Approximate values from a learned model for known or invented materials (not simulated directly):

## V4NiP (space group P4/mcc), (100) surface
ML-r2SCAN meta-GGA results
WF: 4.22 eV

## OsRuTa2(311) surface (space group Fm-3m)
ML-r2SCAN+rVV10 results
WF: 4.17 eV

## AgZr3O(130) surface (space group Cmcm)
ML-r2SCAN meta-GGA results
WF: 3.70 eV

## Rh4Ca3Ge4(112) surface (space group Immm)
ML-r2SCAN meta-GGA results
WF: 3.79 eV

## Zn8Ni4Li(116) surface (space group I4/mmm)
ML-r2SCAN meta-GGA results
WF: 4.28 eV

## Pd3Ir4Zn19La6(110) surface (space group Cmmm)
ML-DFT (PBEsol) results
WF: 3.54 eV

## Gd3Hf2LiAs6(21-30) surface (space group P63/mcm)
ML-r2SCAN meta-GGA results
WF: 4.03 eV

## Tb4Se5(001) surface (space group I4/m)
ML-r2SCAN+rVV10 results
WF: 3.01 eV

## FeO (space group P63/mmc), (10-10) surface
ML-r2SCAN meta-GGA results
WF: 4.02 eV

## Mo7Ta(02-21) surface (space group R-3m)
ML-r2SCAN meta-GGA results
WF: 4.00 eV

## Ta2CSe(0001) surface (space group P-3m1)
ML-r2SCAN meta-GGA results
WF: 4.88 eV

## Ga6NbHf(212) surface (space group P4/mmm)
ML-r2SCAN meta-GGA results
WF: 4.21 eV